At the ML-r2SCAN meta-GGA level, CdCr3S4 (Pmn21) shows a K_0 of 60 GPa. At the ML-r2SCAN meta-GGA level, SnZn₂Zr₂ (P4/mbm) shows a predicted energy band gap of 0.00 eV. At the ML model of the study of a defect (r2SCAN, against HSE06's band edges) level, F in an interstitial position (Fᵢ) in CaBaSi (Pnma) (remark: further charges may be stable) shows a defect formation energy E_f (E_F at midgap, most favorable chemical potentials) of 0.86 eV. According to ML-r2SCAN meta-GGA, In₂Fe₃Mn₄(0 1 1) surface (P1̄) has a surface energy γ of 1.38 J/m2. At the ML-r2SCAN meta-GGA level, GaRhLa(2 1 0) surface (Pnma) shows a r²SCAN adsorption energy of H₂O of -0.81 eV. According to ML-r2SCAN meta-GGA, 57.1HfO₂·24.2Al₂O₃·18.6ZrO₂ glass (remark: a learned potential made the glass) has a total dielectric constant (electronic + ionic) of 16.0. According to ML-r2SCAN+rVV10, GeS(001) on top of Cu(100), lattice match 2 (remark: this method failed a lab check) has a work of separation of 1.34 J/m2. At the ML-DFT (PBEsol) level, Pd₁₀Sn₂Sc₇ (Immm) shows an electron-phonon resistivity at 300 K of 40.5 μΩ·cm. At the ML model of a learned potential level, amorphous Se69Sr23Sc8 oxide shows a volumetric mass density of 3.85 g/cc. At the ML-r2SCAN with HSE06 band edges level, Pt2Ge on AlGaAs2(001) (remark: this method failed a lab check) shows an n-type SBH of 0.98 eV. At the ML-r2SCAN meta-GGA level, 50.4Ga₂O₃·49.6ZrO₂ glass (remark: a learned potential made the glass) shows a total dielectric constant (electronic + ionic) of 14.9. At the ML-r2SCAN meta-GGA level, InCu₆Ge (Fd3̄m) shows a plasma frequency ω_p of 7.46 eV. At the ML-r2SCAN meta-GGA level, the Mg₃Si/HfO₂ interface (remark: a learned potential made the glass; this method failed a lab check) shows an effective work function of 3.24 eV. According to ML-r2SCAN meta-GGA, BiSrO₂Br (Cmcm) has a hole effective mass m_p* of 2.63 m_e. According to ML-HSE06 hybrid DFT, Co at the Al position (CoAl) in Al₄SiO₈ (C2/m) (remark: further charges may be stable) has an acceptor ionization energy (0/-1) of 2.78 eV. At the ML-r2SCAN with hybrid band edges level, Ta₀.₉Si₀.₁O₂.₄₅/InP (remark: a learned potential made the glass; this method failed a lab check) shows an electron barrier height of 1.87 eV. According to ML-r2SCAN+rVV10, TiCsF₅ (Pnma) has a formation energy from the elements of -3.65 eV per atom. At the ML-r2SCAN meta-GGA level, MoTiC₂ (R3̄m) shows a plasma frequency ω_p of 5.17 eV. According to ML-r2SCAN+rVV10 with HSE06 band edges, Ni on Mo's site in MoSeS (P-6m2) (in the growth that favours it most) (remark: further charges may be stable) has a ΔH_f (E_F = E_VBM + E_g/2) of 2.67 eV. According to an ML model of a dielectric-dependent hybrid with spin–orbit coupling, the interface of β-Ga₂O₃ with β-(AlₓGa₁₋ₓ)₂O₃ (x = 0.75), (010) orientation, at the in-plane lattice constant of β-Ga₂O₃ (remark: this method failed a lab check) has a valence band lineup (β-Ga₂O₃ measured from β-Al₁.₅Ga₀.₅O₃) of 0.13 eV. According to ML-r2SCAN+rVV10, Cd₃Te₂S(0 1 0) surface (Cmc2₁) has an ionization energy of 5.75 eV. At the ML-r2SCAN meta-GGA level, Au₃Zn₉Mg₃YLa₁₂ (Pmmm) shows a formation energy from the elements of -0.40 eV per atom. According to ML-r2SCAN meta-GGA, Zr₅₃B₂₆N₂₁ glass (remark: a learned potential made the glass) has a volumetric mass density of 6.14 g/cc. At the ML-r2SCAN meta-GGA level, Sc12Ga6Fe7Co2Tc3 (P-1) shows a formation energy from the elements of -0.35 eV per atom. At the ML-r2SCAN+rVV10 level, Ba₂SiSe₄ (R3c) shows an average lattice thermal conductivity κ_L at room temperature without isotope scattering (Boltzmann transport equation, r2SCAN) of 0.49 W/m-K. At the ML-r2SCAN meta-GGA level, TlBrO₂ (P3̄c1) shows a static k value of 14.8. According to ML-r2SCAN meta-GGA, ordered Si₀.₅Ge₀.₅(1 0 1̄) surface (C2/m) has a surface energy γ of 1.18 J/m2. At the ML-r2SCAN meta-GGA level, RhNi₆Si(1 0 2) surface (P4/mmm) shows a surface energy γ of 2.17 J/m2. According to ML-r2SCAN+rVV10, the interface between Sc(0001) and TaN-ended ε-TaN-type TaN(0001) (remark: this method failed a lab check) has a work of separation of 5.15 J/m2. According to ML-r2SCAN+U and HSE06, K₂CoSe₂O₆ (C2/m) has a static k value of 8.0. At the ML-r2SCAN meta-GGA level, amorphous Si55Ti45 oxynitride with 33% N (remark: a learned potential made the glass) shows a predicted E_gap (incl. tail states) of 1.95 eV. At the ML-r2SCAN+U level, antimony pentoxide (Sb₂O₅) (P4₂/mbc) shows a high-frequency dielectric constant ε_∞ of 4.08.